Neural-network predictions for possibly hypothetical materials (not first-principles results).

compound; space group; case; method; result
cubic Al₇Mn₃Mo₃Tc₆(331) slab; Fm3̄m, cubic; -; ML-BEEF-vdW, on RPBE's structures; adsorption energy of H by BEEF-vdW -0.7 eV
tetragonal MnPd₂(110) slab; I4/mmm, tetragonal; -; ML-RPBE; adsorption energy of Cl by RPBE -1.0 eV
tetragonal CaCoPt₅Sn(105) slab; P4/mmm, tetragonal; -; ML-RPBE; adsorption energy of H by RPBE -0.6 eV
hexagonal Li₅N(0001) slab; P6/mmm, hexagonal; -; ML-DFT (r2SCAN); adsorption energy of Cl by r2SCAN -3.0 eV
Ca3Cr4; Cmcm; (130) surface; ML-DFT (r2SCAN); adsorption energy of F by r2SCAN -3.1 eV
orthorhombic Au₆GeLi₅(101) slab; Immm, orthorhombic; -; ML-DFT (r2SCAN); adsorption energy of F by r2SCAN -1.6 eV
rhombohedral indium borate(101̄4) slab; R3̄c, rhombohedral; -; ML-DFT (r2SCAN); adsorption energy of NH3 by r2SCAN -1.4 eV
HgPb2; P-3m1; (01-13) surface; ML-DFT (r2SCAN); adsorption energy of H by r2SCAN 0.5 eV
orthorhombic Bi₂LiNi₂O₆(001) slab; Imma, orthorhombic; -; an ML model of the study of adsorption in HSE06 (starting from r²SCAN's structures); adsorption energy of OH by HSE06 0.9 eV
orthorhombic Cu₄Gd₃Ge₄(121) slab; Immm, orthorhombic; -; an ML model of the study of adsorption in HSE06 (starting from r²SCAN's structures); adsorption energy of H by HSE06 -0.5 eV
orthorhombic Ag₈Al₆Ba₃Sr(021) slab; Pbca, orthorhombic; -; ML-RPBE; adsorption energy of O by RPBE -1.9 eV
YNi7O12; R-3m; (10-17) surface; ML-RPBE; adsorption energy of C by RPBE 2.9 eV